F-terminated diamond(001) contacted by PtCoO2 by ML-r2SCAN -> interface energy -4.50 J/m²
GaSb(001) contacted by HfRh3 by ML-r2SCAN -> interface energy 0.38 J/m²
ZnO(000-1) contacted by RhPb by ML-r2SCAN -> interface energy 1.05 J/m²
ScPt3 on O-terminated diamond(001) by ML-r2SCAN -> interface energy -2.36 J/m²
AlP(001) contacted by Nb3Te4 by ML-r2SCAN -> interface energy 0.98 J/m²
ScRu on CdTe(110) by ML-r2SCAN -> interface energy -0.29 J/m²
ZnS(001) contacted by IrGe by ML-r2SCAN -> interface energy 1.32 J/m²
Si(110) contacted by Be2Fe, with Se segregation by ML-r2SCAN -> interface energy 1.44 J/m²